Neural-network predictions for materials that may not exist (not simulated directly).

With ML-r2SCAN+rVV10 with HSE06 band edges, we obtain for a Ta2GaC (0001) contact on CaZrO3 (100) (remark: this method failed a lab check) an electron barrier height of 1.0 eV. With ML-r2SCAN+rVV10 with HSE06 band edges, we obtain for a TiAl3 (112) contact on AgI (110) (remark: this method failed a lab check) an electron barrier height of 0.7 eV. With ML-r2SCAN+rVV10 with HSE06 band edges, we obtain for a Ta2C (0001) contact on orthorhombic HfSe2 (110) (remark: this method failed a lab check) an electron barrier height of 0.2 eV. With ML-r2SCAN+rVV10 with HSE06 band edges, we obtain for a Ni2Ge (001) contact on SiS2 (010), fit 3 (remark: this method failed a lab check) an electron barrier height of 1.5 eV. With ML-r2SCAN+rVV10 with HSE06 band edges, we obtain for P63/mmc Hf3Al3C5(0001) on I4/mmm Sr4P2O(001) (remark: this method failed a lab check) an electron barrier height of 0.1 eV. With ML-r2SCAN+rVV10 with HSE06 band edges, we obtain for a Pd (100) contact on ZnSnF6 (01-12) (remark: this method failed a lab check) an electron barrier height of 0.1 eV. With ML-r2SCAN+rVV10 with HSE06 band edges, we obtain for a Lu (10-10) contact on NaCl (100) (remark: this method failed a lab check) an electron barrier height of 1.1 eV. With ML-r2SCAN+rVV10 with HSE06 band edges, we obtain for Fm-3m NiSi2(110) on P63mc CdSe(11-20) (remark: this method failed a lab check) an electron barrier height of -0.1 eV. Calculations on Pm-3n Nb3Sn(100) on I-42d CuAlS2(101) with ML-r2SCAN+rVV10 with HSE06 band edges (remark: this method failed a lab check) yield an electron barrier height of 1.5 eV. Calculations on a Tm (10-10) contact on ScNbO4 (11-1) with ML-r2SCAN+rVV10 with HSE06 band edges (remark: this method failed a lab check; 4f levels left out) yield an electron barrier height of 0.5 eV. Calculations on a ZrRu (100) contact on Bi2Te3 (0001) with ML-r2SCAN+rVV10 with HSE06 band edges (remark: this method failed a lab check) yield an electron barrier height of -0.6 eV. With ML-r2SCAN+rVV10 with HSE06 band edges, we obtain for a NbRu (101) contact on La2Si2O7 (001), fit 3 (remark: this method failed a lab check) an electron barrier height of 2.6 eV. With ML-r2SCAN+rVV10 with HSE06 band edges, we obtain for a ZrH2 (101) contact on PbF4 (001) (remark: this method failed a lab check) an electron barrier height of 0.0 eV. With ML-r2SCAN+rVV10 with HSE06 band edges, we obtain for a Pt (100) contact on MgSc2S4 (100) (remark: this method failed a lab check) an electron barrier height of 0.6 eV. With ML-r2SCAN+rVV10 with HSE06 band edges, we obtain for R-3m Ti8C5(01-12) on P-4m2 InGaP2(100) [zincblende (110)], fit 2 (remark: this method failed a lab check) an electron barrier height of 0.7 eV. With ML-r2SCAN+rVV10 with HSE06 band edges, we obtain for Cmcm LaRh(010) on Immm RbO(011) (remark: this method failed a lab check) an electron barrier height of 1.2 eV. With ML-r2SCAN+rVV10 with HSE06 band edges, we obtain for a Mo5Si3 (101) contact on GeSb2Te4 (0001) (remark: this method failed a lab check) an electron barrier height of 0.1 eV. With ML-r2SCAN+rVV10 with HSE06 band edges, we obtain for a Ti5Se4 (100) contact on YAlO3 (001) (remark: this method failed a lab check) an electron barrier height of 2.9 eV. Calculations on a VN (100) contact on Rb2Se (111) with ML-r2SCAN+rVV10 with HSE06 band edges (remark: this method failed a lab check) yield an electron barrier height of 1.5 eV. With ML-r2SCAN+rVV10 with HSE06 band edges, we obtain for a BaNb4O6 (001) contact on PbZrO3 (001) (remark: this method failed a lab check) an electron barrier height of 0.4 eV. With ML-r2SCAN+rVV10 with HSE06 band edges, we obtain for a hexagonal Co (0001) contact on MoO3 (100) (remark: this method failed a lab check) an electron barrier height of 0.2 eV. With ML-r2SCAN+rVV10 with HSE06 band edges, we obtain for P63/mmc Cr2AlC(0001) on Cmc21 Si2N2O(010) (remark: this method failed a lab check) an electron barrier height of 3.7 eV. Calculations on a Co2FeAl (100) contact on NdSF (001) with ML-r2SCAN+rVV10 with HSE06 band edges (remark: this method failed a lab check; 4f levels left out) yield an electron barrier height of -0.1 eV. Calculations on a Nb3Al2C (100) contact on CaWO4 (001) with ML-r2SCAN+rVV10 with HSE06 band edges (remark: this method failed a lab check) yield an electron barrier height of 0.8 eV.